B diffusing interstitially in HfB2 (R-3m, No. 166) (path: the easiest) was studied in ML-r²SCAN on a learned potential's paths, where its migration energy equals 0.79 eV.